Surrogate-model predictions

[ML-estimated r2SCAN+rVV10] Cmcm TiSi2(010) on Pnma PdGe(101): ideal work of separation (W_sep) = 2.8 J/m²
[ML-estimated r2SCAN+rVV10] YB12(111) on a NdCd(110) substrate: ideal work of separation (W_sep) = 3.3 J/m²
[ML-estimated r2SCAN+rVV10] I4/mcm Mo2B(001) on Pnma NdScO3(001) (remark: this method failed a lab check: work of separation): ideal work of separation (W_sep) = 2.3 J/m²
[ML-estimated r2SCAN+rVV10] Ag(111) on a SrCN2(01-12) substrate (remark: this method failed a lab check: work of separation): ideal work of separation (W_sep) = 0.6 J/m²
[ML-estimated r2SCAN+rVV10] Au2O3(110) on a NaInS2(10-14) substrate: ideal work of separation (W_sep) = 2 J/m²
[ML-estimated r2SCAN+rVV10] P4/mmm TiAl(101) on Cmcm LaRh(001): ideal work of separation (W_sep) = 2.6 J/m²
[ML-estimated r2SCAN+rVV10] Pm-3m TmTl(111) on I4/m Ti5Se4(110): ideal work of separation (W_sep) = 1.4 J/m²
[ML-estimated r2SCAN+rVV10] HoMg(100) on a Be(0001) substrate: ideal work of separation (W_sep) = 2.7 J/m²